Surrogate-model predictions

Crystal; System; Method; Migration barrier [eV]
garnet Y3Al5O12; Co_i migration, q = +1; estimated r2SCAN; 0.65
diamond-cubic C; vacancy-assisted diffusion of substitutional gallium on carbon sites, q = +1; surrogate r2SCAN; 9.41
tetragonal ZrO2; Sn_i migration, q = 0; ML-estimated r2SCAN; 1.23
θ-Al2O3; Co_i migration, q = +1; ML-estimated r2SCAN; 0.29
monoclinic HfO2; In_i migration, q = +1; ML-r2SCAN; 2.22